At the ML-r2SCAN+rVV10 with HSE06 band edges level, orthorhombic perovskite-type SrHfO$_3$(001) covered by V(110) shows an n-type Schottky barrier height of 1.07 eV.
At the ML-r2SCAN+rVV10 with HSE06 band edges level, rhombohedral perovskite-type LaAlO$_3$(10−10) covered by Au(001) shows an n-type Schottky barrier height of 2.44 eV.
At the ML-r2SCAN+rVV10 with HSE06 band edges level, rutile-type SnO$_2$(101) covered by Al(111) shows an n-type Schottky barrier height of -0.38 eV.
According to ML-r2SCAN+rVV10 with HSE06 band edges, Os(0001) on ScPO4(100) (zircon structure) has an n-type Schottky barrier height of 2.40 eV.